Approximate values from a learned model

Compound; Space group; Method; Remark; Result
amorphous Si83Mg17 oxide; -; ML-r2SCAN+rVV10; a learned potential made the glass; average cation CN 4.06
Y₄GeBiSe₂; P2/m, No. 10; ML-r2SCAN+rVV10; -; Debye temperature (ΘD) 303 K
Ti₃Au₂Ga₃; Cmcm, No. 63; ML-r2SCAN; -; imaginary part of the interband dielectric function at 0.75 eV 45.4
Eu₃Zn₂Bi₄; Imm2, No. 44; ML-r2SCAN+rVV10; -; predicted band gap in the presence of spin-orbit coupling 0.00 eV